Surrogate-model predictions for known or invented materials:

[ML-r²SCAN] rhombohedral TiPbNaRbO₄ [R3]: electron effective mass m* = 1.54 m₀
[ML-r2SCAN+rVV10] monolayer PtTe₂/TiSe₂ interface: work of separation without relaxation = 0.30 J/m²
[ML-r2SCAN+rVV10 with HSE06 band edges] cubic LaAlO₃(110)/BiI3-type ErI₃(011̄2) heterointerface (remark: 4f levels left out): Ev(LaAlO₃) - Ev(ErI₃) = -1.53 eV
[ML-r2SCAN+rVV10] trigonal ZrS₂(0001) covered by fcc Au(111) (remark: this method failed a lab check): work per unit area to separate the interface into two free surfaces = 0.63 J/m²
[ML-r2SCAN+rVV10] Ta₂I₃Te₅ bilayer (remark: this method failed a lab check): energy per unit area required to separate the layers = 0.275 J/m²
[an ML model of the study of adsorption in HSE06 (starting from r2SCAN's structures)] SrZn2Rh3 [P2/m], (111) surface: ΔE_ads(CO) at the HSE06 level = -2.65 eV
[ML-r2SCAN+rVV10] triclinic yttrium chromium iodide (Y₆CrI₁₀) [P1̄], (001)-oriented surface, from the bulk band edges: ionization potential = 3.95 eV
[ML-r2SCAN, over all directions] orthorhombic SrYO₄B [Pnma]: electron effective mass m* = 0.58 m₀
[ML-r²SCAN] Y13TiGe4Ir4 [P-3m1]: shear modulus = 37.7 GPa
[ML-r2SCAN+rVV10] Ga3SbSeS2 [Cm]: enthalpy of formation = -0.56 eV/atom
[ML-r²SCAN] cubic scandium copper silicide (ScCu₄Si) [F4̄3m], neutral vacancy on the Cu sublattice, μ_Cu at the Cu-rich limit: energy of formation = 0.37 eV
[ML-r²SCAN] tetragonal CaNdKTeO₆ [I4̄]: enthalpy of formation = -2.43 eV/atom
[ML-r²SCAN] tetragonal MgNb₂Ir₂Zn₃ intermetallic [I4̄2d]: shear modulus = 59 GPa
[ML-r²SCAN] amorphous SiO2/HfO2 with an oxide layer of 75% Ti and 25% Tb (remark: a learned potential made the glass; this method failed a lab check; the HfO2 is largely crystalline): ΔVT = -0.130 V
[ML-r²SCAN] orthorhombic Y₃Au₄Zn₂ intermetallic [Amm2], (011)-oriented surface: E_vac − EF = 3.57 eV
[ML-r2SCAN+rVV10] amorphous Si₀.₄₉₄C₀.₅₀₆:H (23 at.% H, ρ = 2.174 g/cm³) (remark: a learned potential made the glass): E-modulus = 155 GPa
[ML-r²SCAN] orthorhombic Tm₃Os intermetallic [Pnma], (111)-oriented surface: E_vac − EF = 2.88 eV
[ML-r2SCAN with HSE06 band edges] 4H-SiC(0001̄)–RhSi interface (remark: this method failed a lab check): ΦBn = 1.47 eV
[ML-r2SCAN+rVV10 with HSE06 band edges] cubic GeTe(100)/cubic CdSe(100) heterointerface, lattice match 3: Ev(GeTe) - Ev(CdSe) = 1.39 eV
[ML-r²SCAN] Zr [P63/mmc], dilute Ti solute: solution energy relative to the elemental solute = 0.26 eV
[ML-r2SCAN, quasi-harmonic to first order] rhombohedral CdAlNaKCl₇ [R3]: average linear CTE at room temperature (r2SCAN) = 28.9 ×10⁻⁶ K⁻¹
[ML-r²SCAN] amorphous Se-B-Fe-Ni (18 at.% B, 16 at.% Fe and 6 at.% Ni, balance Se) (remark: a learned potential made the glass): mass density ρm = 4.73 g/cm^3
[an ML model of the study of a defect (r2SCAN+rVV10, against HSE06's band edges, with one trapped carrier's self-interaction removed)] rhombohedral In₄CdAs₄S [R3m], H interstitial defect (remark: further charges may be stable): defect formation enthalpy at mid-gap EF under the growth conditions most favourable to the defect = 1.24 eV
[ML-r2SCAN with HSE06 band edges] Zr5Ge3 on Si(001), with segregated In (remark: this method failed a lab check): ΦBn = 0.30 eV